Machine-learning estimates, not calculations

Q: What does ML-r2SCAN+rVV10 give for MoTe$_{2}$ (001) [P2$_{1}$/m]/NbB (010) [Cmcm]?
A: The work of separation is 2 J/m².

Task: estimate the ML-r2SCAN+rVV10 result for Mo$_{2}$C (111) [Pbcn]/Si$_{2}$N$_{2}$O (110) [Cmc2$_{1}$] (remark: this method failed a lab check: work of separation).
Answer: work of separation 2.3 J/m²

Q: What does ML-r2SCAN+rVV10 give for BaO (100) [Fm-3m]/NdRhO$_{3}$ (001) [Pnma]?
A: The work of separation is 1.2 J/m².

Q: What does ML-r2SCAN+rVV10 give for HfC (100) [Fm-3m]/TbHg (110) [Pm-3m]?
A: The work of separation is 2.1 J/m².

Q: What does ML-r2SCAN+rVV10 give for Ru (10-10) [P6$_{3}$/mmc]/AlGaN$_{2}$ (100) [Pmc2$_{1}$] [wurtzite (11-20)] (remark: this method failed a lab check: work of separation)?
A: The work of separation is 2.6 J/m².

Task: estimate the ML-r2SCAN+rVV10 result for P63/mmc TiSe(10-10) on Pm-3m Ba3SnO(100).
Answer: work of separation 1.1 J/m²

Task: estimate the ML-r2SCAN+rVV10 result for La$_{2}$BiO$_{2}$ (101) [I4/mmm]/Hf$_{3}$Si$_{2}$ (111) [P4/mbm].
Answer: work of separation 2.1 J/m²

Task: estimate the ML-r2SCAN+rVV10 result for Pd$_{3}$Te$_{2}$ (110) [Cmcm]/ZrB$_{2}$ (0001) [P6/mmm].
Answer: work of separation 3.9 J/m²

Q: What does ML-r2SCAN+rVV10 give for Im-3m W(110) on Cmcm TaB(001)?
A: The work of separation is 5.5 J/m².

Task: estimate the ML-r2SCAN+rVV10 result for Mg (0001) [P6$_{3}$/mmc]/Bi$_{2}$MoO$_{6}$ (120) [Pca2$_{1}$] (remark: this method failed a lab check: work of separation).
Answer: work of separation 2 J/m²

Q: What does ML-r2SCAN+rVV10 give for BeSiN$_{2}$ (100) [Pna2$_{1}$]/Li$_{2}$PdO$_{2}$ (001) [Immm]?
A: The work of separation is 1.6 J/m².

Task: estimate the ML-r2SCAN+rVV10 result for P6/mmm ScB2(10-11) on F-43m YPtSb(100) (remark: this method failed a lab check: work of separation).
Answer: work of separation 2.6 J/m²

Q: What does ML-r2SCAN+rVV10 give for LaRu$_{2}$ (110) [Fd-3m]/BaTiO$_{3}$ (11-20) [R3m] (remark: this method failed a lab check: work of separation)?
A: The work of separation is 1.9 J/m².

Q: What does ML-r2SCAN+rVV10 give for YPd$_{3}$ (111) [Pm-3m]/ScF$_{3}$ (110) [Pm-3m] (remark: this method failed a lab check: work of separation)?
A: The work of separation is 0.9 J/m².

Task: estimate the ML-r2SCAN+rVV10 result for Zn (0001) [P6$_{3}$/mmc]/MgPdF$_{6}$ (0001) [R-3] (remark: this method failed a lab check: work of separation).
Answer: work of separation 2.9 J/m²

Q: What does ML-r2SCAN+rVV10 give for WP$_{2}$ (010) [Cmc2$_{1}$]/HfRu (110) [Pm-3m]?
A: The work of separation is 2.9 J/m².

Q: What does ML-r2SCAN+rVV10 give for La (100) [Fm-3m]/InTe (110) [Fm-3m]?
A: The work of separation is 2.1 J/m².

Task: estimate the ML-r2SCAN+rVV10 result for Sc$_{3}$InN (110) [Pm-3m]/MgF$_{2}$ (100) [P4$_{2}$/mnm] (remark: this method failed a lab check: work of separation).
Answer: work of separation 1.1 J/m²

Q: What does ML-r2SCAN+rVV10 give for Rh (111) on an Al-terminated Ta$_{2}$AlC (0001) (211 MAX type) substrate (remark: this method has passed no lab check, and failed one on pairs that react)?
A: The work of separation is 5.2 J/m².

Task: estimate the ML-r2SCAN+rVV10 result for Ca$_{2}$V$_{2}$O$_{7}$ (101) [P-1]/Rb$_{2}$SnCl$_{6}$ (100) [Fm-3m].
Answer: work of separation 0.6 J/m²

Q: What does ML-r2SCAN+rVV10 give for Mg (10-11) [P6$_{3}$/mmc]/FeNi (001) [P4/mmm]?
A: The work of separation is 2.4 J/m².

Q: What does ML-r2SCAN+rVV10 give for CuTe (001) [Pmmn]/AlP (110) [F-43m] (remark: this method failed a lab check: work of separation)?
A: The work of separation is 0.3 J/m².

Q: What does ML-r2SCAN+rVV10 give for TiC (100) [Fm-3m]/LaRu$_{2}$ (100) [Fd-3m]?
A: The work of separation is 2.7 J/m².

Task: estimate the ML-r2SCAN+rVV10 result for Sc$_{5}$Si$_{3}$ (0001) [P6$_{3}$/mcm]/Pt$_{2}$Te$_{3}$ (0001) [R-3m].
Answer: work of separation 1.8 J/m²

Task: estimate the ML-r2SCAN+rVV10 result for P6/mmm VB2(10-11) on Fm-3m Co(110).
Answer: work of separation 3.9 J/m²

Q: What does ML-r2SCAN+rVV10 give for Ir (001) on a MoSi-terminated Mo$_{3}$Si (001) (A15 type) substrate (remark: this method has passed no lab check, and failed one on pairs that react)?
A: The work of separation is 5.4 J/m².

Q: What does ML-r2SCAN+rVV10 give for Pt (111) on a MgB-terminated MgB$_{2}$ (10−14) (aluminium diboride type) substrate (remark: this method has passed no lab check, and failed one on pairs that react)?
A: The work of separation is 3.8 J/m².

Task: estimate the ML-r2SCAN+rVV10 result for 6H SiC (10-10)/YCuS$_{2}$ (100) [Pnma].
Answer: work of separation 1.5 J/m²

Q: What does ML-r2SCAN+rVV10 give for ScRh$_{3}$ (100) [Pm-3m]/Ti$_{3}$Se$_{4}$ (10-10) [P6$_{3}$/m]?
A: The work of separation is 2.6 J/m².

Task: estimate the ML-r2SCAN+rVV10 result for ScAs (100) [Fm-3m]/Ta$_{2}$B (101) [I4/mcm].
Answer: work of separation 2.8 J/m²

Task: estimate the ML-r2SCAN+rVV10 result for Zr$_{2}$Ni (211) [I4/mcm]/MgCu$_{2}$ (110) [Fd-3m].
Answer: work of separation 3.2 J/m²

Task: estimate the ML-r2SCAN+rVV10 result for Pnma SnSe(100) on I4122 CdAs2(100).
Answer: work of separation 0.6 J/m²